Estimated by a model fitted to DFT

With ML-r2SCAN+rVV10, we obtain for an orthorhombic Pt2Ge3 (001)/monoclinic BaO2H2 (001) stack (remark: this method failed a lab check: work of separation) a work of separation of 0.63 J m-2. Calculations on a cubic HoRh (100)/hexagonal AlN (10-10) stack with ML-r2SCAN+rVV10 (remark: this method failed a lab check: work of separation) yield a work of separation of 2.63 J m-2.